ML-HSE06 on a learned potential's paths gives Te vacancy hopping in monoclinic Bi2Te2Se in P2_1/c, #14 (ion charge: -2, path: the easiest) a diffusion barrier of 0.9 eV.
ML-r2SCAN predicts that the (113) surface of CsCa3Ru2Sn in P4/nmm has a surface energy per unit area of 0.4 J/m2.
ML-r2SCAN+rVV10 predicts that a-B20.7Si8.2P6.8O64.3 (remark: a learned potential made the glass) has a ρ of 2.1 g/cm3.
ML-r2SCAN+rVV10 predicts that a-Bi25P10.7O64.3 (remark: a learned potential made the glass) has a ρ of 7.1 g/cm3.
ML-r2SCAN predicts that a (21-31)-oriented rhombohedral In6WO12 surface in R-3, #148 has a surface energy per unit area of 1.0 J/m2.
ML-r2SCAN predicts that a (100)-oriented monoclinic Ag2ZnSnTe3S surface in Cm, #8 has a surface energy per unit area of 0.3 J/m2.
ML-r2SCAN predicts that Bi2Te3 in Pnma has an optical dielectric constant calculated with r2SCAN of 21.
ML-r2SCAN+U gives hexagonal Zn2Mo3O8 in P6_3mc, #186 an electron effective mass m* of 9 m0.